Surrogate-model predictions

At the ML-r2SCAN level, La2ScRhO6 (P21/c) shows a shear modulus G of 73 GPa.
According to ML-r2SCAN+rVV10 with HSE06 band edges, the C15 MgCu₂(110)/orthorhombic AlTaO₄(010) interface (remark: this method failed a lab check) has a Φ_Bn of 0.70 eV.
At the ML-PBE0 level, Cs₂TlCa₂F₇ (cesium thallium calcium fluoride) (I4/mmm, #139) shows an E_form of -3.28 eV/atom.
According to an ML model of a learned potential, amorphous As95Y5 oxide has a mass per unit volume of 3.60 g/cm^3.
According to ML-r2SCAN with HSE06 band edges, a Si substitutional on B in Sr₃B₂S₆ (C2/c, #15) (remark: further charges may be stable) has a (0/−1) defect level above the top of the valence band of 2.19 eV.
At the ML-r2SCAN level, LaNbVB₆ (lanthanum niobium vanadium boride) (Amm2, #38) shows a bulk modulus of 211 GPa.
At the ML-r2SCAN level, Nb4GaCu3 (P63/mmc) shows an intrinsic resistivity at 300 K of 53 μΩ-cm.
At the ML-r2SCAN+rVV10 with HSE06 band edges level, the rhombohedral Bi₂Te₃(0001)/tetragonal Dy₂O₂Te(103) interface (remark: 4f levels left out) shows a valence-band offset (film minus the substrate) of -0.69 eV.
According to ML-HSE06, a F substitutional on Se in Ag₃NbSe₂S₂ (Cmm2, #35) (remark: further charges may be stable) has a (+1/0) defect level above the top of the valence band of 1.23 eV.
According to ML-B3LYP, Hg2TeS (P1) has an optical permittivity ε_opt of 9.2.
According to ML-r2SCAN+rVV10, SrTaCuAgTe₅ (P2, #3) has a predicted band gap of 0.00 eV.
At the ML-r2SCAN+rVV10 level, a tetragonal Ta₂Si(101)/cubic In₂O₃(100) junction (remark: this method failed a lab check) shows an ideal work of separation (W_sep) of 3.26 J/m2.